ML-r2SCAN gives a film of Zn₃Ni on a-HfO₂ (remark: a learned potential made the glass; this method failed a lab check) an effective work function of the metal on the dielectric of 3.8 eV.
ML-r²SCAN+rVV10 gives Cd(0001) on Ta2Si(112) (CuAl2 structure) (remark: this method failed a lab check) a work of interfacial separation per unit area of 2.1 J m-2.
ML-r²SCAN+U predicts that CaMn3Hg2O9 in Fm-3m has a K0 of 205 GPa.
ML-HSE06 gives CaZn2P2 in P-3m1 a clamped-ion dielectric permittivity ε(∞) of 9.
ML-r2SCAN predicts that a (112) slab of AuCuIn₁₀S₁₆ in P4̄m2, No. 115 has a VBM depth below vacuum of 5.6 eV.
ML-r2SCAN predicts that Na on a CdZnTe₂(110) substrate has an interfacial energy σ of -2.5 J m-2.
ML-r²SCAN+rVV10 with HSE06 band edges predicts that AlB2-type YSi₂(101̄0) on an ilmenite-type CaSnO₃(101̄4) substrate (remark: this method failed a lab check) has a Schottky barrier Φn of 0.7 eV.
ML-r2SCAN gives Rh2InGe in Pmn21 an unscreened plasma frequency of 4.0 eV.
ML-PBEsol+U gives Rb2HgPuO6 in C2/m a static dielectric constant ε0 of 12.
ML-r²SCAN+D3 gives melt-quenched amorphous S₈₃Ge₁₁Sb₆ (remark: a learned potential made the glass) a ΔEf of -0.1 eV/atom.
ML-HSE06 gives AgScGeS₃ in Pnma, No. 62 a predicted band gap of 1.7 eV.
ML-r2SCAN predicts that melt-quenched amorphous Si₀.₆₆Sc₀.₃Al₀.₀₄O₁.₀₉N₀.₄₉ (remark: a learned potential made the glass) has a predicted bandgap with tail states of 3.2 eV.
ML-r²SCAN+rVV10 with HSE06 band edges gives F-43m TiNiSn(110) on Pm-3m SrZrO3(100) a VBM of TiNiSn relative to SrZrO₃ of 3.1 eV.
ML-r²SCAN+rVV10 predicts that a Cu₃Au(111)/Pd₂Si(0001) stack (remark: this method failed a lab check) has a work of interfacial separation per unit area of 2.8 J m-2.
ML-PBE0 predicts that NaMgScWO₆ in P2₁, No. 4 has a static dielectric constant ε0 of 18.
ML-r²SCAN+rVV10 gives La₄Ni₃Pb₈ in Pmm2, No. 25 a K0 of 66 GPa.